# A fitted model's guesses for real and hypothetical materials (not simulated directly)

ML-r²SCAN gives EuPd3 (#221) an electron-phonon resistivity at 300 K of 11.6 micro-ohm cm.
ML-r²SCAN predicts that Cu3Rh2In3 (#189) has an electron-phonon resistivity at 300 K of 12.1 micro-ohm cm.
ML-r²SCAN predicts that Os3As2Ir (#187) has an electron-phonon resistivity at 300 K of 18.2 micro-ohm cm.
ML-r²SCAN gives SrMgSi (#129) an electron-phonon resistivity at 300 K of 83 micro-ohm cm.